Task: estimate the ML-r2SCAN with HSE06's shift result for amorphous La62Al26Zr12 oxide (remark: a learned potential made the glass; this method failed a lab check).
Answer: estimated Tauc band gap 5.32 eV

Task: estimate the ML-r2SCAN with HSE06's shift result for amorphous Zr54Pb46 oxide (remark: a learned potential made the glass; this method failed a lab check).
Answer: estimated Tauc band gap 3.24 eV

Task: estimate the ML-r2SCAN with HSE06's shift result for a-Te-Ga-S (12 at.% Ga and 8 at.% S, balance Te) (remark: a learned potential made the glass; this method failed a lab check).
Answer: estimated Tauc band gap 0.58 eV

Task: estimate the ML-r2SCAN with HSE06's shift result for amorphous aluminum strontium hafnium oxide (Al0.79Sr0.12Hf0.09O1.485) (remark: a learned potential made the glass; this method failed a lab check).
Answer: estimated Tauc band gap 5.77 eV

Q: What does ML-r2SCAN with HSE06's shift give for a-ZrAlON (28.6 at.% Zr, 9 at.% Al, 45.5 at.% O and 16.8 at.% N) (remark: a learned potential made the glass; this method failed a lab check)?
A: The estimated Tauc band gap is 3.59 eV.

Task: estimate the ML-r2SCAN with HSE06's shift result for amorphous Ge27In6Se67 (remark: a learned potential made the glass; this method failed a lab check).
Answer: estimated Tauc band gap 1.58 eV

Task: estimate the ML-r2SCAN with HSE06's shift result for a-Se-Te-As (10 at.% Te and 8 at.% As, balance Se) (remark: a learned potential made the glass; this method failed a lab check).
Answer: estimated Tauc band gap 1.22 eV

Task: estimate the ML-r2SCAN with HSE06's shift result for amorphous tellurium germanium lead oxide (Ge/(Te+Ge+Pb) = 0.33, Pb/(Te+Ge+Pb) = 0.24) (remark: a learned potential made the glass; this method failed a lab check).
Answer: estimated Tauc band gap 3.78 eV